* monolayer ZrS3 on Sb(0001): ML-r²SCAN+rVV10 unrelaxed work of separation 0.28 J/m²
* GeSeS (P21/c), fluorine on the selenium site: ML-HSE (remark: further charges may be stable) transition level above valence band (0/-1) 1.44 eV